These calculated values have been blurred a little, so none is exact

When the C–Sr complex (C_{O}–Sr_{Hf}) in o-HfO2 (Pca2_1, no. 29) is calculated with approximate HSE06 hybrid DFT, the transition level above valence band (-1/-2) is 4 eV.